Output of a DFT surrogate for possibly hypothetical materials

Calculations on O diffusing interstitially in Sr2ScO3 (P4/nmm) (path: the easiest) with ML-r2SCAN on a learned potential's paths yield a migration energy of 0.91 eV.

Calculations on migration of the Al vacancy in Ca5Al6V4O24 (I4122) (ion charge: 2, path: the easiest) with ML-r2SCAN on a learned potential's paths yield a migration energy of 1.69 eV.

With ML-r2SCAN+rVV10 on a learned potential's paths, we obtain for migration of the Pr vacancy in Sr15Pr5Co3CuC3N9 (P63/mcm) (path: the easiest) a migration energy of 1.95 eV.

With ML-r2SCAN on a learned potential's paths, we obtain for migration of the O vacancy in distrontium stannate (Cmce) (ion charge: -2, path: the easiest) a migration energy of 0.46 eV.

With ML-r2SCAN+rVV10 on a learned potential's paths, we obtain for Zn diffusing interstitially in ZnGaSbTe (R3m) (ion charge: 2, path: the easiest) a migration energy of 0.38 eV.

Calculations on migration of the Mn vacancy in SrBiMnSbO6 (Pc) (ion charge: 3, path: the easiest) with ML-r2SCAN on a learned potential's paths yield a migration energy of 1.75 eV.

Calculations on Tb migration by the vacancy mechanism in TbCuIn2 (Cmcm) (path: the easiest) with ML-r2SCAN on a learned potential's paths yield a migration energy of 2.08 eV.

With ML-r2SCAN on a learned potential's paths, we obtain for migration of the As vacancy in MgHg3As16 (P1) (ion charge: -3, path: the easiest) a migration energy of 0.62 eV.

With ML-HSE06 on a learned potential's paths, we obtain for migration of the H vacancy in MgMnH6 (R-3) (ion charge: -1, path: the easiest) a migration energy of 0.50 eV.

With ML-r2SCAN+rVV10 on a learned potential's paths, we obtain for Cu migration by the interstitial mechanism in BaCu2P2S6 (P-1) (charge: 1, path: the easiest) a migration energy of 0.42 eV.

With ML-r2SCAN on a learned potential's paths, we obtain for N diffusing interstitially in Sc5TaN5 (C2/m) (path: the easiest) a migration energy of 2.63 eV.

Calculations on N migration by the vacancy mechanism in Sr4Nb2N9 (P-3m1) (path: the easiest) with ML-r2SCAN on a learned potential's paths yield a migration energy of 1.29 eV.